compound & method & remark & DC dielectric constant \\
\hline
amorphous Sn63Zn13Ga13In11 oxide & ML-DFT (r2SCAN) & a learned potential made the glass & 14.5 \\
melt-quenched amorphous H$_{40}$N$_{35}$B$_{20}$C$_{5}$ (mass density 1.964 g cm⁻³) & ML-DFT (r2SCAN) & a learned potential made the glass & 5.03 \\
melt-quenched amorphous (SiO$_{2}$)$_{0.611}$(La$_{2}$O$_{3}$)$_{0.208}$(Ta$_{2}$O$_{5}$)$_{0.181}$ & ML-DFT (r2SCAN) & a learned potential made the glass & 12.5 \\
melt-quenched amorphous Zr$_{0.67}$Bi$_{0.29}$Al$_{0.04}$O$_{0.898}$N$_{0.624}$ & ML-DFT (r2SCAN) & a learned potential made the glass & 28.8 \\
melt-quenched amorphous (Al$_{2}$O$_{3}$)$_{0.538}$(ZrO$_{2}$)$_{0.323}$(HfO$_{2}$)$_{0.138}$ & ML-DFT (r2SCAN) & a learned potential made the glass & 12.6 \\
melt-quenched amorphous Hf$_{0.66}$Y$_{0.34}$O$_{0.877}$N$_{0.635}$ & ML-DFT (r2SCAN) & a learned potential made the glass & 22.5 \\
melt-quenched amorphous (ZrO$_{2}$)$_{0.63}$(SiO$_{2}$)$_{0.22}$(HfO$_{2}$)$_{0.15}$ & ML-DFT (r2SCAN) & a learned potential made the glass & 17.4 \\
melt-quenched amorphous (SiO$_{2}$)$_{0.621}$(P$_{2}$O$_{5}$)$_{0.241}$(K$_{2}$O)$_{0.138}$ & ML-DFT (r2SCAN) & a learned potential made the glass & 4.99 \\
melt-quenched amorphous (MgO)$_{0.555}$(Al$_{2}$O$_{3}$)$_{0.156}$(SiO$_{2}$)$_{0.289}$ & ML-DFT (r2SCAN) & a learned potential made the glass & 8.0 \\
melt-quenched amorphous Si$_{0.9}$Mg$_{0.1}$O$_{0.97}$N$_{0.62}$ & ML-DFT (r2SCAN) & a learned potential made the glass & 6.28 \\
melt-quenched amorphous (SiO$_{2}$)$_{0.81}$(Y$_{2}$O$_{3}$)$_{0.101}$(P$_{2}$O$_{5}$)$_{0.089}$ & ML-DFT (r2SCAN) & a learned potential made the glass & 5.57 \\
amorphous Ni79Ge21 oxide & ML-DFT (r2SCAN) & a learned potential made the glass & 11.3 \\